Machine-learning estimates, not calculations

With ML-predicted r2SCAN+rVV10, we obtain for C49 zirconium disilicide (010) on top of cubic barium stannate (100) (remark: this method failed a lab check: work of separation) a work of separation of 2.72 J/m².
Calculations on hexagonal niobium nitride (10-11) on top of cubic yttrium hexaboride (111) with ML-predicted r2SCAN+rVV10 yield a work of separation of 2.78 J/m².
Calculations on fcc copper(100) on top of tetragonal platinum(II) sulfide (112) with ML-predicted r2SCAN+rVV10 (remark: this method failed a lab check: work of separation) yield a work of separation of 2.36 J/m².
Calculations on cubic strontium sulfide (100) on top of tetragonal thallium indium ditelluride (211) with ML-predicted r2SCAN+rVV10 yield a work of separation of 0.46 J/m².
With ML-predicted r2SCAN+rVV10, we obtain for hexagonal dihafnium sulfide (0001) on top of cubic lanthanum hexaboride (111) a work of separation of 3.24 J/m².
With ML-predicted r2SCAN+rVV10, we obtain for cubic NiMnSb(111) on top of enargite Cu3AsS4(010) (remark: this method failed a lab check: work of separation) a work of separation of 2.56 J/m².
With ML-predicted r2SCAN+rVV10, we obtain for bcc tungsten(100) on top of hexagonal Pt2Si3(10-10) a work of separation of 4.52 J/m².
Calculations on CuAu(101) on B-ended AlB2(0001) (aluminium diboride structure) with ML-predicted r2SCAN+rVV10 (remark: this method has passed no lab check, and failed one on pairs that react) yield a work of separation of 2.35 J/m².
Calculations on cubic yttrium dihydride (111) on top of trigonal BaMg2P2(0001) with ML-predicted r2SCAN+rVV10 (remark: this method failed a lab check: work of separation) yield a work of separation of 0.91 J/m².
With ML-predicted r2SCAN+rVV10, we obtain for orthorhombic indium monosulfide (010) on top of spinel magnesium scandium sulfide (110) a work of separation of 0.7 J/m².
Calculations on Rh(111) on ScN(001) (rock salt structure) with ML-predicted r2SCAN+rVV10 (remark: this method failed its lab check) yield a work of separation of 2.46 J/m².
With ML-predicted r2SCAN+rVV10, we obtain for Pm-3m ScRh3(110) on I41/amd ScVO4(101) (remark: this method failed a lab check: work of separation) a work of separation of 1.96 J/m².
Calculations on monoclinic Ni3Sn4(100) on top of tetragonal bismuth oxyiodide (001) with ML-predicted r2SCAN+rVV10 (remark: this method failed a lab check: work of separation) yield a work of separation of 0.84 J/m².
With ML-predicted r2SCAN+rVV10, we obtain for bcc vanadium(100) on top of tetragonal dihafnium silicide (101) a work of separation of 3.74 J/m².
With ML-predicted r2SCAN+rVV10, we obtain for the B-ended hafnium diboride (0001) (aluminium diboride structure)–rhodium(001) interface (remark: this method has passed no lab check, and failed one on pairs that react) a work of separation of 5.66 J/m².
With ML-predicted r2SCAN+rVV10, we obtain for Co(0001) on SrVO3(110) (cubic perovskite structure) (remark: this method has passed no lab check, and failed one on pairs that react) a work of separation of 1.53 J/m².
With ML-predicted r2SCAN+rVV10, we obtain for bcc chromium(110) on top of orthorhombic barium zinc fluoride (010) (remark: this method failed a lab check: work of separation) a work of separation of 0.77 J/m².
With ML-predicted r2SCAN+rVV10, we obtain for trirutile magnesium bismuthate (110) on top of cubic cesium lead fluoride (110) a work of separation of 1.23 J/m².
With ML-predicted r2SCAN+rVV10, we obtain for tetragonal yttrium disilicide (103) on top of bcc niobium(110) a work of separation of 3.6 J/m².
With ML-predicted r2SCAN+rVV10, we obtain for A15 trichromium silicide (110) on top of trigonal silver subfluoride (01-11) a work of separation of 3.25 J/m².
With ML-predicted r2SCAN+rVV10, we obtain for α-Ga(001) on top of trigonal Ti3O(0001) a work of separation of 3.43 J/m².
Calculations on fcc copper(100) on top of trigonal calcium magnesium nitride (10-11) with ML-predicted r2SCAN+rVV10 (remark: this method failed a lab check: work of separation) yield a work of separation of 1.32 J/m².
With ML-predicted r2SCAN+rVV10, we obtain for cubic lanthanum monosulfide (100) on top of orthorhombic V3B4(112) a work of separation of 2.02 J/m².
With ML-predicted r2SCAN+rVV10, we obtain for trigonal calcium magnesium nitride (0001) on top of orthorhombic silicon disulfide (110) a work of separation of 0.23 J/m².